Predictions of a model fitted to DFT for possibly hypothetical materials (not calculations).

TaP$_{5}$O$_{15}$ (space group P2$_{1}$/m) / ML-r²SCAN+rVV10 shifted to the HSE06 gap / Abbe number: 48
Zr$_{4}$GeN$_{2}$S (space group P-6m2) / ML-r2SCAN meta-GGA / Debye velocity: 4.1 km s⁻¹
CoK$_{2}$H$_{5}$ (space group P4/mmm) / ML-r2SCAN meta-GGA / E(lowest non-FM order) − E(FM): -14 meV per magnetic atom
Ta$_{15}$Zr$_{4}$SiC$_{16}$ (space group P4/mmm) / ML-r2SCAN meta-GGA / energy width ΔE of the hyperbolic window: 0.00 eV
PtAgFe$_{7}$Ta$_{3}$ (space group P3m1) / ML-r2SCAN meta-GGA / slope of ln(magnetic moment) vs. ln(volume): 1.3
ZrTe (space group P63/mmc) / ML-r2SCAN meta-GGA / bulk modulus: 98 GPa
ZnGaMoPt12W (space group P2) / ML-r2SCAN meta-GGA / density of states at the Fermi energy: 0.50 per eV per atom
LaNd2Zn9As9 (space group P63/mmc) / ML-r²SCAN+rVV10 / total DOS at the Fermi energy calculated with SOC: 0.045 per eV per atom